Machine-learning estimates, not calculations

formula & case & theory & association energy (positive if bound) for EF at the CBM [eV] \\
\hline
3C-carborundum & Be_C–B_Si center & ML-estimated HSE06 hybrid DFT & -0.4 \\